{"compound": "hafnium scandium silicon oxide glass (Sc/(Hf+Sc+Si) = 0.19, Si/(Hf+Sc+Si) = 0.11)", "method": "ML-DFT-r2SCAN", "remark": "a learned potential made the glass", "total dielectric constant (electronic + ionic)": 17.2}
{"compound": "Si0.342C0.658:H glass (24 at.% H, density 1.795 g/cm³)", "method": "ML-DFT-r2SCAN", "remark": "a learned potential made the glass", "total dielectric constant (electronic + ionic)": 7.15}
{"compound": "amorphous Si86B14 oxynitride with 38% N", "method": "ML-DFT-r2SCAN", "remark": "a learned potential made the glass", "total dielectric constant (electronic + ionic)": 5.19}
{"compound": "lead titanium yttrium oxide glass (Ti/(Pb+Ti+Y) = 0.11, Y/(Pb+Ti+Y) = 0.11)", "method": "ML-DFT-r2SCAN", "remark": "a learned potential made the glass", "total dielectric constant (electronic + ionic)": 19.9}
{"compound": "amorphous Hf87B13 oxide", "method": "ML-DFT-r2SCAN", "remark": "a learned potential made the glass", "total dielectric constant (electronic + ionic)": 17.4}
{"compound": "niobium zirconium germanium oxide glass (Zr/(Nb+Zr+Ge) = 0.36, Ge/(Nb+Zr+Ge) = 0.12)", "method": "ML-DFT-r2SCAN", "remark": "a learned potential made the glass", "total dielectric constant (electronic + ionic)": 20.2}
{"compound": "aluminum strontium silicon oxide glass (Sr/(Al+Sr+Si) = 0.31, Si/(Al+Sr+Si) = 0.14)", "method": "ML-DFT-r2SCAN", "remark": "a learned potential made the glass", "total dielectric constant (electronic + ionic)": 9.0}
{"compound": "amorphous As54Ge16Te30", "method": "ML-DFT-r2SCAN", "remark": "a learned potential made the glass", "total dielectric constant (electronic + ionic)": 19.6}
{"compound": "hafnium titanium calcium oxide glass (Ti/(Hf+Ti+Ca) = 0.32, Ca/(Hf+Ti+Ca) = 0.2)", "method": "ML-DFT-r2SCAN", "remark": "a learned potential made the glass", "total dielectric constant (electronic + ionic)": 19.9}
{"compound": "Nb–Ge–Si–S glass (22 at.% Nb, 14 at.% Ge, 31 at.% Si and 33 at.% S)", "method": "ML-DFT-r2SCAN", "remark": "a learned potential made the glass", "total dielectric constant (electronic + ionic)": 15.3}
{"compound": "amorphous Bi35Nb29Zn21La15 oxide", "method": "ML-DFT-r2SCAN", "remark": "a learned potential made the glass", "total dielectric constant (electronic + ionic)": 24.8}
{"compound": "SiCaON glass (34.5 at.% Si, 2.6 at.% Ca, 45.3 at.% O and 17.6 at.% N)", "method": "ML-DFT-r2SCAN", "remark": "a learned potential made the glass", "total dielectric constant (electronic + ionic)": 5.72}
{"compound": "amorphous Ti60Sn28Zn12 oxide", "method": "ML-DFT-r2SCAN", "remark": "a learned potential made the glass", "total dielectric constant (electronic + ionic)": 22.4}
{"compound": "titanium lead oxide glass (Pb/(Ti+Pb) = 0.24)", "method": "ML-DFT-r2SCAN", "remark": "a learned potential made the glass", "total dielectric constant (electronic + ionic)": 31.0}
{"compound": "AlON glass (45.2 at.% Al, 29.1 at.% O and 25.8 at.% N)", "method": "ML-DFT-r2SCAN", "remark": "a learned potential made the glass", "total dielectric constant (electronic + ionic)": 9.4}
{"compound": "Ge–Si–Te–Se glass (46 at.% Ge, 13 at.% Si, 28 at.% Te and 13 at.% Se)", "method": "ML-DFT-r2SCAN", "remark": "a learned potential made the glass", "total dielectric constant (electronic + ionic)": 20.1}
{"compound": "HfZrAlON glass (21.5 at.% Hf, 10.4 at.% Zr, 5.2 at.% Al, 45.3 at.% O and 17.6 at.% N)", "method": "ML-DFT-r2SCAN", "remark": "a learned potential made the glass", "total dielectric constant (electronic + ionic)": 22.4}
{"compound": "Ge–As–Se glass (2 at.% Ge, 14 at.% As and 84 at.% Se)", "method": "ML-DFT-r2SCAN", "remark": "a learned potential made the glass", "total dielectric constant (electronic + ionic)": 9.1}
{"compound": "AlZnON glass (36.7 at.% Al, 10.4 at.% Zn, 28.1 at.% O and 24.9 at.% N)", "method": "ML-DFT-r2SCAN", "remark": "a learned potential made the glass", "total dielectric constant (electronic + ionic)": 10.1}
{"compound": "amorphous In82Ni18 oxide", "method": "ML-DFT-r2SCAN", "remark": "a learned potential made the glass", "total dielectric constant (electronic + ionic)": 15.9}
{"compound": "silicon titanium zirconium germanium oxide glass (Si0.33Ti0.25Zr0.22Ge0.2O2)", "method": "ML-DFT-r2SCAN", "remark": "a learned potential made the glass", "total dielectric constant (electronic + ionic)": 10.3}
{"compound": "amorphous Ge63Si27S10", "method": "ML-DFT-r2SCAN", "remark": "a learned potential made the glass", "total dielectric constant (electronic + ionic)": 18.8}
{"compound": "amorphous Ta38Si33La29 oxide", "method": "ML-DFT-r2SCAN", "remark": "a learned potential made the glass", "total dielectric constant (electronic + ionic)": 14.2}
{"compound": "hafnium yttrium oxide glass (Y/(Hf+Y) = 0.09)", "method": "ML-DFT-r2SCAN", "remark": "a learned potential made the glass", "total dielectric constant (electronic + ionic)": 19.2}